Surrogate-model predictions

diamond cubic Si (Fd-3m), F on Si's site next to Ga on Si's site by ML-estimated HSE → binding energy (positive if they attract) (F_Si(+1) + Ga_Si(-1) → F_Si–Ga_Si(0)) 1.44 eV
HfSiO4 (I41/amd), Si on Hf's site next to interstitial Cu by ML-estimated HSE → binding energy (positive if they attract) (Fermi level at the valence band's top) 0.34 eV
low quartz (SiO2), Fe_Si–V_Si by estimated HSE → binding energy (positive if they attract) (Fe_Si(-1) + v_Si(0) → Fe_Si–v_Si(-1)) 1.54 eV
cubic MgO (#225), Cd_Mg–Cu_i by ML-estimated HSE → binding energy (positive if they attract) (between neutral defects) 0.53 eV